Approximate values: calculated results with some random noise added.

For a vertical MgCl2/SnS2 heterostructure of monolayers (remark: this method failed a lab check: barrier for holes), the approximate r²SCAN+rVV10 with HSE06 band edges hole barrier from the lower sheet into the upper is about 1.76 eV.
Modelling the Sb-on-As substitutional defect at the interface of Al0.25Ga0.75As on (001)-oriented GaAs (1.56×10¹⁴ per cm²) with approximate HSE, one finds that the segregation energy (from the interior of GaAs) is about -0.03 eV.
For Zn in place of Al or In at the interface of In0.5Al0.5As on InP(001) (1.43×10¹⁴ per cm²), approximate HSE gives the segregation energy (from the interior of In0.5Al0.5As) as 0.0 eV.
In the approximate HSE description of a nearest-neighbor Cu_Ga–C_As pair in zinc blende GaAs (F-43m), the binding energy (positive if they attract) (Fermi level at mid-gap) is -0.58 eV.
Note on PdSe2 monolayer on a RhTe2 electrode: unrelaxed work of separation with approximate r²SCAN+rVV10 is 0.40 J/m².
In approximate r²SCAN, the energy relative to the main interface site (in place of Ge, in the interior of Si0.75Ge0.25) associated with Si0.75Ge0.25 on (001) Si with Be substitution for either Ge or Si at the interface (1.69×10¹⁴ per cm²) (remark: the alloy is an ordered stand-in) is about 0.02 eV.
With the approximate HSE functional, the migration barrier (in all three dimensions) for diffusion of the Ge_Si-v_Si complex in 3C-SiC (F-43m, q=0, unpaired electrons: 2) works out to 5.4 eV.
Property: transition level below conduction band (-1/-2); system: Mg on Hf's site next to a vacancy of O in HfO2 (Pca21); approximate HSE value: about 1.2 eV.
The conduction offset (film less substrate) obtained with approximate r²SCAN+rVV10 with HSE06 band edges for F-43m AlSb(110) on I-42d SiO2(100) is about -1.9 eV.
Our approximate r²SCAN estimate of the migration barrier (within the (0 0 1) plane) for diffusion of interstitial Al in tetragonal ZrO2 (P4_2/nmc, q=+3) (remark: 1 of the search's elastic bands or relaxations gave no result, which could hide a lower path; The r2SCAN search in 96 sites also met a path whose top is at only about 2.1 eV) is 3.3 eV.
